# Machine-learning estimates for possibly hypothetical materials (not calculations)

Pb2MgMoO6 (Fm-3m) was studied in ML-r²SCAN+U, where its ΔH_f equals -2.0 eV per atom.